Neural-network predictions (not first-principles results):

| Crystal | Space group | Theory | Electron-phonon resistivity at 300 K [μΩ-cm] |
|---|---|---|---|
| ThTi2Si2 | I4/mmm | ML-r2SCAN | 41.3 |
| HfSbCu | Cmcm | ML-r2SCAN | 32.2 |
| Ta7BC2O2 | C2/m | ML-r2SCAN | 40.9 |
| Fe$_3$TiN$_4$ | I$\bar{4}$2m | ML-PBEsol | 59 |
| Ni3PdSi4 | P-4m2 | ML-r2SCAN | 12.8 |
| MoZnIn2 | I4/mmm | ML-r2SCAN | 23.0 |
| Ho$_3$Fe$_6$NiSnGe$_3$ | Cm | ML-r2SCAN | 84 |
| SrY26Al6In4 | Pm | ML-PBEsol+SOC | 219 |
| Bi$_3$Po$_2$Se$_2$ | R$\bar{3}$m | ML-r2SCAN | 106 |
| Ti3ZnC | Pm-3m | ML-r2SCAN | 40.2 |
| ScZr$_2$Pd$_2$ | P4/mbm | ML-r2SCAN | 108 |
| Ge$_5$As$_2$Te$_8$ | C2/m | ML-r2SCAN | 85 |
| YRu$_2$W$_2$ | Fddd | ML-r2SCAN | 75 |
| Na$_8$Zr$_4$Cr$_2$Sn$_3$ | P4/mmm | ML-PBEsol | 48 |
| GeBi5Te6 | C2/m | ML-r2SCAN | 78 |
| LaPdP | P6$_3$/mmc | ML-r2SCAN | 62 |
| SbCu$_3$P$_4$ | I$\bar{4}$2m | ML-r2SCAN | 29.1 |
| Mg$_2$AgZn | P4/mmm | ML-r2SCAN | 5.4 |
| Sm$_3$Ni$_2$B$_2$O$_3$ | I4/mmm | ML-r2SCAN | 39.1 |
| Mn$_2$Rh$_2$C | P$\bar{3}$m1 | ML-r2SCAN | 35.7 |
| InPd5As | P4/mmm | ML-PBEsol+SOC | 13.4 |
| BaRh$_2$Ga$_2$ | I4/mmm | ML-r2SCAN | 28.1 |
| titanium diantimonide (TiSb$_2$) | I4/mcm | ML-r2SCAN | 50 |
| Ba$_5$CaMg$_4$ | P4/mmm | ML-r2SCAN | 55 |
| YPt | Pm-3m | ML-PBEsol | 12.8 |
| EuZn$_3$Fe$_2$ | P6/mmm | ML-PBEsol | 39.5 |
| Lu2AlSi2 | Immm | ML-r2SCAN | 20.6 |
| Sc$_3$GaO | Pm$\bar{3}$m | ML-r2SCAN | 32.9 |
| ThRu$_3$N | Pm$\bar{3}$m | ML-r2SCAN | 11.6 |
| DyRh2P2 | I4/mmm, no. 139 | ML-r2SCAN | 37.2 |
| Mo$_2$TcC | R$\bar{3}$m | ML-PBEsol | 20.2 |
| HfGeSi | Pnma | ML-r2SCAN | 24.1 |